Approximate values from a learned model for real and hypothetical materials (not calculations):

Compound; Symmetry; Case; Theory; Remark; Result
Ti(0001) deposited on Y2Si2O7(111); -; -; ML-r2SCAN+rVV10; this method failed a lab check; W_sep 2.06 J/m²
RbLiUS3; P21/m; -; ML-r2SCAN meta-GGA; -; hole effective mass 7.1 m_e
amorphous SiO2/HfO2 with an oxide layer of 75% In and 25% P; -; -; ML-r2SCAN meta-GGA; "a learned potential made the glass; this method failed a lab check; the HfO2 is largely crystalline"; ΔVt -0.190 V
Sc2HfC3; C2/m; -; ML-r2SCAN meta-GGA; -; shear modulus G 120 GPa
triclinic SiSnGe6Te10; P-1, no. 2; -; ML-r2SCAN+rVV10; -; εs 33.6
orthorhombic barium calcium aluminum oxide BaCaAl4O8; Imm2, no. 44; Ba_Ca–Ca_Ba double antisite, charge: 0; ML-r2SCAN meta-GGA; -; total energy change on exchanging the positions of two nearby atoms 1.26 eV
TaNi2Se3 bilayer; -; -; ML-r2SCAN+rVV10; this method failed a lab check; work of separation W_sep 0.343 J/m²
triclinic Cu3As2O8; P-1, no. 2; -; ML-r2SCAN and HSE06; -; ε_inf 3.65